ML estimates for known or invented materials.

| Formula | Symmetry | Functional | Elastic stiffness C44 [GPa] |
|---|---|---|---|
| RbSmTiO4 | P4/nmm | ML-r2SCAN | 36.0 |
| VCoC | #189 | ML-r2SCAN | 181.6 |